{"formula": "a-Fe71Ta20Zr5Y4", "xc": "ML-r²SCAN", "remark": "a learned potential made the glass", "material density [g/cc]": 9.79}